{"formula": "pyrochlore Dy2Pt2O7", "xc": "ML-r2SCAN+U and HSE06", "static dielectric constant": 13}
{"formula": "orthorhombic K2 Pd1 S2", "sg": "Cmc21, no. 36", "xc": "ML-r2SCAN", "static dielectric constant": 9}
{"formula": "orthorhombic Al2 Ge1 S2 Te2", "sg": "Cccm, no. 66", "xc": "ML-r2SCAN and r2SCAN+rVV10", "static dielectric constant": 27}
{"formula": "Ca(IO3)2·H2O", "sg": "P21/c", "xc": "ML-r2SCAN0", "static dielectric constant": 7}
{"formula": "monoclinic B5 Cd1 La1 O10", "sg": "P21/c, no. 14", "xc": "ML-r2SCAN", "static dielectric constant": 10}
{"formula": "triclinic Cs1 Se1 Te3", "sg": "P-1, no. 2", "xc": "ML-r2SCAN and r2SCAN+rVV10", "static dielectric constant": 21}
{"formula": "Rb4NbBr6", "sg": "R-3c", "xc": "ML-r2SCAN", "static dielectric constant": 5.8}
{"formula": "cubic Hf2 Lu2 O7", "sg": "Fd-3m, no. 227", "xc": "ML-r2SCAN", "static dielectric constant": 43}
{"formula": "rhombohedral Ca2 Cd1 Ge1 O13 W3", "sg": "R3c, no. 161", "xc": "ML-r2SCAN", "static dielectric constant": 24}
{"formula": "AgZnF5", "sg": "C2/c", "xc": "ML-r2SCAN", "static dielectric constant": 10}
{"formula": "rhombohedral Ni4 O8 Ra1", "sg": "R-3m, no. 166", "xc": "ML-r2SCAN+U, with HSE06's ε∞", "static dielectric constant": 10}
{"formula": "monoclinic F1 Mg3 P3 Zn2", "sg": "P21/m, no. 11", "xc": "ML-HSE06", "static dielectric constant": 22}
{"formula": "Na3BO3", "sg": "Cmcm", "xc": "ML-r2SCAN", "static dielectric constant": 6.1}
{"formula": "monoclinic Al3 Bi1 O6", "sg": "C2, no. 5", "xc": "ML-r2SCAN", "static dielectric constant": 14}
{"formula": "PaBi3Mo3O12F8", "sg": "P-3m1", "xc": "ML-r2SCAN and HSE06", "static dielectric constant": 24}
{"formula": "triclinic C11H11N5O5", "sg": "P-1, no. 2", "xc": "ML-r2SCAN+rVV10 and HSE06", "static dielectric constant": 4.3}